Surrogate-model predictions

formula & symmetry & system & method & remark & result \\
\hline
cuprite Cu2O & - & germanium substituting for copper neighboring interstitial iron & estimated HSE & - & binding energy (positive if they attract) (Ge_Cu(0) + Fe_i(0) → Ge_Cu–Fe_i(0)) 0.74 eV \\
ZnTe & F-43m & K on Zn's site next to interstitial Fe & ML-estimated HSE & shallow levels aren't counted & transition level below conduction band (+1/0) 1.65 eV \\
cubic O3Sc2 & - & arsenic substituting for oxygen neighboring tantalum substituting for scandium & surrogate HSE & - & binding energy (positive if they attract) (Fermi level at mid-gap) 1.34 eV \\
zinc-blende SiGe & F-43m & B on Si's site next to S on Ge's site, an ordered alloy & ML-HSE & - & binding energy (positive if they attract) (between neutral defects) 1.33 eV \\
CSi & F-43m, cubic & vanadium interstitial migration, 3C, charge state 0 & surrogate r²SCAN & - & migration barrier 2.34 eV \\
GaN & - & barium interstitial migration, charge state +2 & ML-predicted HSE & - & migration barrier 1.15 eV \\
A-type La2O3 & - & barium substituting for lanthanum neighboring germanium substituting for lanthanum & ML-estimated HSE & - & binding energy (positive if they attract) (Ba_La(0) + Ge_La(+1) → Ba_La–Ge_La(+1)) 0.62 eV \\
MgO & - & copper substituting for magnesium neighboring gallium substituting for magnesium & surrogate HSE & shallow levels aren't counted & transition level above valence band (+1/0) 3.22 eV \\